formula	symmetry	theory	shear modulus [GPa]
AgBi2	No. 98	ML-r2SCAN+rVV10	10.5
SrScGe5O2N7	No. 1	ML-r2SCAN+rVV10	55
RbPtAl2	No. 166	ML-r2SCAN+rVV10	21.0
Y2Ni2Sn	No. 15	ML-r2SCAN	33.7
Sn2SeAs	No. 122	ML-r2SCAN	8.2
Lu4Cu9Au3	No. 64	ML-r2SCAN	41.3
Rb2LiNbO4	No. 36	ML-r2SCAN	12.5
CsNi4Al3	No. 129	ML-r2SCAN+rVV10	24.4
Na2B2O4(OH)4·6H2O	No. 2	ML-r2SCAN+U+rVV10	13.0
Sr5Hg5Po5Te3Se2	No. 164	ML-r2SCAN+rVV10	16.5
BaLu2Te4	Pnma	ML-r2SCAN	23.9
MnIr2OsO8	No. 71	ML-r2SCAN	102